Pt3Sn (111)/monolayer GaSe by ML-r2SCAN+rVV10 with HSE06 band edges (remark: this method failed a lab check) -> n-type SBH 1.1 eV
Td-MoTe2/monolayer SnS2 by ML-r2SCAN+rVV10 with HSE06 band edges (remark: this method failed a lab check) -> n-type SBH 0.3 eV
Zn (10-10)/monolayer GeSe by ML-r2SCAN+rVV10 with HSE06 band edges (remark: this method failed a lab check) -> n-type SBH 0.9 eV
monolayer PdS2 on Mg(0001) by ML-r2SCAN+rVV10 with HSE06 band edges (remark: this method failed a lab check) -> n-type SBH 0.7 eV
IrO2 (110)/monolayer WSe2 by ML-r2SCAN+rVV10 with HSE06 band edges (remark: this method failed a lab check) -> n-type SBH 1.7 eV
TaC (100)/monolayer MoTe2 by ML-r2SCAN+rVV10 with HSE06 band edges (remark: this method failed a lab check) -> n-type SBH 0.3 eV
NiSi2 (110)/monolayer α-In2Se3 (octahedral In down) by ML-r2SCAN+rVV10 with HSE06 band edges (remark: this method failed a lab check) -> n-type SBH -0.4 eV
monolayer SnS on HfN(100) by ML-r2SCAN+rVV10 with HSE06 band edges (remark: this method failed a lab check) -> n-type SBH 0.5 eV
VN (100)/monolayer BiOCl by ML-r2SCAN+rVV10 with HSE06 band edges (remark: this method failed a lab check) -> n-type SBH -0.4 eV
Ti (0001)/monolayer InSe by ML-r2SCAN+rVV10 with HSE06 band edges (remark: this method failed a lab check) -> n-type SBH 1.0 eV
RuAl (110)/monolayer WS2 by ML-r2SCAN+rVV10 with HSE06 band edges (remark: this method failed a lab check) -> n-type SBH 0.8 eV
monolayer ZrS3 on Nb2CS2 by ML-r2SCAN+rVV10 with HSE06 band edges (remark: this method failed a lab check) -> n-type SBH 1.0 eV
Ru (0001)/monolayer PtS2 by ML-r2SCAN+rVV10 with HSE06 band edges (remark: this method failed a lab check) -> n-type SBH 1.3 eV
As (01-12)/monolayer MoSi2N4 by ML-r2SCAN+rVV10 with HSE06 band edges (remark: this method failed a lab check) -> n-type SBH 0.8 eV
graphite/monolayer TiS3 by ML-r2SCAN+rVV10 with HSE06 band edges (remark: this method failed a lab check) -> n-type SBH 0.3 eV
TaS2/monolayer α-In2Se3 (tetrahedral In down) by ML-r2SCAN+rVV10 with HSE06 band edges (remark: this method failed a lab check) -> n-type SBH 1.4 eV
Ir (111)/monolayer PbI2 by ML-r2SCAN+rVV10 with HSE06 band edges (remark: this method failed a lab check) -> n-type SBH 0.4 eV
ZrN (100)/monolayer arsenene by ML-r2SCAN+rVV10 with HSE06 band edges (remark: this method failed a lab check) -> n-type SBH 0.3 eV
monolayer SnS2 on CoSi2(111) by ML-r2SCAN+rVV10 with HSE06 band edges (remark: this method failed a lab check) -> n-type SBH 0.1 eV
VN (100)/monolayer GaS by ML-r2SCAN+rVV10 with HSE06 band edges (remark: this method failed a lab check) -> n-type SBH 0.4 eV
monolayer Sb2Te3 on Cu3Au(111) by ML-r2SCAN+rVV10 with HSE06 band edges (remark: this method failed a lab check) -> n-type SBH -0.3 eV
Cu (111)/monolayer HfSe2 by ML-r2SCAN+rVV10 with HSE06 band edges (remark: this method failed a lab check) -> n-type SBH 0.2 eV
Zr (0001)/monolayer ZrS2 by ML-r2SCAN+rVV10 with HSE06 band edges (remark: this method failed a lab check) -> n-type SBH 0.6 eV
ZrTe2/monolayer MoTe2 by ML-r2SCAN+rVV10 with HSE06 band edges (remark: this method failed a lab check) -> n-type SBH 1.2 eV
VS2/monolayer PtTe2 by ML-r2SCAN+rVV10 with HSE06 band edges (remark: this method failed a lab check) -> n-type SBH 0.9 eV
TiTe2/monolayer SnS by ML-r2SCAN+rVV10 with HSE06 band edges (remark: this method failed a lab check) -> n-type SBH 1.7 eV
monolayer phosphorene on ZrSiS by ML-r2SCAN+rVV10 with HSE06 band edges (remark: this method failed a lab check) -> n-type SBH 0.8 eV
Pd (110)/monolayer Sb2Te3 by ML-r2SCAN+rVV10 with HSE06 band edges (remark: this method failed a lab check) -> n-type SBH 0.1 eV
monolayer TiS3 on Td-MoTe2 by ML-r2SCAN+rVV10 with HSE06 band edges (remark: this method failed a lab check) -> n-type SBH 0.3 eV
Cu3Au (111)/monolayer WS2 by ML-r2SCAN+rVV10 with HSE06 band edges (remark: this method failed a lab check) -> n-type SBH 0.6 eV
Zn (0001)/monolayer BiOCl by ML-r2SCAN+rVV10 with HSE06 band edges (remark: this method failed a lab check) -> n-type SBH -0.2 eV
Pd (111)/monolayer MoSe2 by ML-r2SCAN+rVV10 with HSE06 band edges (remark: this method failed a lab check) -> n-type SBH 1.0 eV